# Learned estimates of DFT results for known or invented materials (not simulated directly)

| Crystal | Symmetry | Case | Method | Remark | Result |
|---|---|---|---|---|---|
| Zr$_{10}$Sc$_5$Ge$_9$ | Fmmm | - | ML-DFT (r2SCAN) | - | resistivity at 300 K 92 μΩ cm |
| Ba2CuTeO6 | No. 12 | interstitial O (O_i), defect formation energy minimized over growth conditions | ML-r2SCAN with HSE06 band edges | further charges may be stable | formation energy with Fermi level in mid gap 2.49 eV |
| Nd$_4$Se$_3$ | R-3m | (11-20) surface | ML-r2SCAN+rVV10 | - | surface energy 0.95 J/m2 |
| Ra$_2$SBr$_2$ | P-3m1 | - | ML-r2SCAN+rVV10 | - | bulk modulus 26.2 GPa |